Task: estimate the ML-DFT-r2SCAN result for TaIn4Zn8Sb3N16 [No. 1].
Answer: estimated band gap 0.9 eV

Q: What does ML-DFT-r2SCAN give for Cu2AgF6 [No. 12]?
A: The estimated band gap is 0.1 eV.

Q: What does ML-DFT-r2SCAN give for Mg2GaBi [P4/mmm]?
A: The estimated band gap is 0.0 eV.

Q: What does ML-r2SCAN+rVV10 give for SnHfLu2Te6 [No. 12]?
A: The estimated band gap is 0.8 eV.